Learned estimates of DFT results for materials that may not exist (not calculations).

ML-r2SCAN shifted to the HSE06 gap predicts that orthorhombic SrBa<sub>2</sub>WN<sub>4</sub> (space group #31) has a predicted onset above band gap of 0.43 eV.
ML-r2SCAN+rVV10 shifted to the HSE06 gap gives triclinic C<sub>4</sub>H<sub>16</sub>Br<sub>2</sub>CuN<sub>4</sub>O<sub>8</sub> (space group #2) a predicted onset above band gap of 0.82 eV.
ML-r2SCAN shifted to the HSE06 gap predicts that monoclinic Rb<sub>3</sub>IrF<sub>7</sub> (space group #8) has a predicted onset above band gap of 0.79 eV.
ML-r2SCAN shifted to the HSE06 gap predicts that tetragonal Ca<sub>5</sub>Ho<sub>8</sub>Zn<sub>4</sub>O<sub>21</sub> (space group #87) (remark: 4f levels left out) has a predicted onset above band gap of 0.52 eV.
ML-r2SCAN+rVV10 shifted to the HSE06 gap gives triclinic C<sub>4</sub>H<sub>22</sub>Cl<sub>3</sub>O<sub>10</sub>Pr (space group #2) (remark: 4f levels left out) a predicted onset above band gap of 0.21 eV.
ML-r2SCAN shifted to the HSE06 gap gives trigonal BaMgSbH (space group #156) a predicted onset above band gap of 0.54 eV.
ML-r2SCAN shifted to the HSE06 gap + SOC gives rhombohedral Na<sub>3</sub>Li<sub>3</sub>CdCl<sub>8</sub> (space group #166) a predicted onset above band gap of 0.24 eV.
ML-r2SCAN shifted to the HSE06 gap gives WScBaLiO6 (space group F-43m, No. 216) a predicted onset above band gap of 0.33 eV.
ML-r2SCAN shifted to the HSE06 gap predicts that triclinic Ba<sub>3</sub>LaFe<sub>2</sub>O<sub>8</sub> (space group #2) has a predicted onset above band gap of 0.06 eV.
ML-r2SCAN+rVV10 shifted to the HSE06 gap gives tetragonal Tl<sub>3</sub>BeCl<sub>5</sub> (space group #140) a predicted onset above band gap of 0.15 eV.
ML-r2SCAN+rVV10 shifted to the HSE06 gap gives tetragonal K<sub>2</sub>SnCl<sub>5</sub>F (space group #107) a predicted onset above band gap of 0.56 eV.
ML-r2SCAN+rVV10 shifted to the HSE06 gap gives monoclinic Cs<sub>2</sub>Pa<sub>4</sub>Tl<sub>4</sub>Te<sub>4</sub>Se<sub>9</sub> (space group #14) a predicted onset above band gap of 0.30 eV.
ML-r2SCAN shifted to the HSE06 gap predicts that LiAgGa2O4 (space group Pc) has a predicted onset above band gap of 0.25 eV.
ML-r2SCAN+rVV10 shifted to the HSE06 gap gives tetragonal Fr<sub>2</sub>GeI<sub>2</sub>Br<sub>2</sub> (space group #139) a predicted onset above band gap of 0.00 eV.
ML-r2SCAN shifted to the HSE06 gap predicts that RbTlF4 (space group Pbcn) has a predicted onset above band gap of 0.32 eV.
ML-r2SCAN+rVV10 shifted to the HSE06 gap gives orthorhombic Sr<sub>5</sub>P<sub>4</sub> (space group #62) a predicted onset above band gap of 0.26 eV.
ML-r2SCAN+rVV10 shifted to the HSE06 gap gives triclinic C<sub>26</sub>H<sub>16</sub>N<sub>8</sub>O<sub>4</sub> (space group #2) a predicted onset above band gap of 0.06 eV.
ML-r2SCAN+U shifted to the HSE06 gap gives triclinic ZnGa<sub>11</sub>O<sub>18</sub> (space group #1) a predicted onset above band gap of 0.08 eV.
ML-r2SCAN+rVV10 shifted to the HSE06 gap gives BiAcK2S4 (space group P2/m, No. 10) a predicted onset above band gap of 0.43 eV.
ML-r2SCAN shifted to the HSE06 gap predicts that MgZn2P2 (space group P-3m1) has a predicted onset above band gap of 1.41 eV.
ML-r2SCAN+rVV10 shifted to the HSE06 gap predicts that orthorhombic Cs<sub>2</sub>CdTe<sub>2</sub> (space group #72) has a predicted onset above band gap of 0.12 eV.
ML-r2SCAN+rVV10 shifted to the HSE06 gap predicts that triclinic C<sub>8</sub>H<sub>10</sub>FeF<sub>8</sub>O<sub>6</sub> (space group #2) has a predicted onset above band gap of 0.58 eV.
ML-r2SCAN shifted to the HSE06 gap gives triclinic KSb<sub>5</sub>O<sub>8</sub> (space group #2) a predicted onset above band gap of 0.14 eV.
ML-r2SCAN+rVV10 shifted to the HSE06 gap gives Ga8H16CuIN2 (space group C2221) a predicted onset above band gap of 0.22 eV.